{"compound": "a-In₂O₃-SnO₂-SiO₂ (34.7 mol% SnO₂ and 26.4 mol% SiO₂, balance In₂O₃)", "method": "ML-DFT-r2SCAN", "remark": "a learned potential made the glass", "low-frequency dielectric constant": 13.3}
{"compound": "a-SiO₂-GeO₂-SrO (21 mol% GeO₂ and 8 mol% SrO, balance SiO₂)", "method": "ML-DFT-r2SCAN", "remark": "a learned potential made the glass", "low-frequency dielectric constant": 5.11}
{"compound": "amorphous Si63Ta27Hf10 oxide", "method": "ML-DFT-r2SCAN", "remark": "a learned potential made the glass", "low-frequency dielectric constant": 6.96}
{"compound": "a-Te₈₇Al₁₃", "method": "ML-DFT-r2SCAN", "remark": "a learned potential made the glass", "low-frequency dielectric constant": 29.8}
{"compound": "a-GeO₂-Al₂O₃-In₂O₃ (23.2 mol% Al₂O₃ and 21.7 mol% In₂O₃, balance GeO₂)", "method": "ML-DFT-r2SCAN", "remark": "a learned potential made the glass", "low-frequency dielectric constant": 10.5}
{"compound": "a-Si₀.₄₆Al₀.₄₃B₀.₁₁O₀.₇₈N₀.₆₄", "method": "ML-DFT-r2SCAN", "remark": "a learned potential made the glass", "low-frequency dielectric constant": 7.6}
{"compound": "amorphous Zn35Si34Ni23Ge8 oxide", "method": "ML-DFT-r2SCAN", "remark": "a learned potential made the glass", "low-frequency dielectric constant": 8.4}
{"compound": "a-In₂O₃-Ta₂O₅-Ga₂O₃-GeO₂ (29.2 mol% In₂O₃, 20.8 mol% Ta₂O₅ and 16.7 mol% Ga₂O₃, balance GeO₂)", "method": "ML-DFT-r2SCAN", "remark": "a learned potential made the glass", "low-frequency dielectric constant": 13.9}
{"compound": "a-In₂O₃-SnO₂-WO₃-MgO (25.8 mol% In₂O₃, 20.1 mol% WO₃ and 12.6 mol% MgO, balance SnO₂)", "method": "ML-DFT-r2SCAN", "remark": "a learned potential made the glass", "low-frequency dielectric constant": 15.4}
{"compound": "a-Se₃₇Ga₃₃Ge₁₇Te₁₃", "method": "ML-DFT-r2SCAN", "remark": "a learned potential made the glass", "low-frequency dielectric constant": 15.4}
{"compound": "a-Sn₅₀S₂₇Te₂₃", "method": "ML-DFT-r2SCAN", "remark": "a learned potential made the glass", "low-frequency dielectric constant": 34.8}
{"compound": "amorphous Sc85Ge15 oxide", "method": "ML-DFT-r2SCAN", "remark": "a learned potential made the glass", "low-frequency dielectric constant": 18.0}